Estimates from a network trained on simulations for known or invented materials (not calculations):

| Compound | Method | Remark | φBn [eV] |
|---|---|---|---|
| monolayer antimonene on NbC(100) | ML-r2SCAN+rVV10 with HSE06 band edges | this method failed a lab check | 0.43 |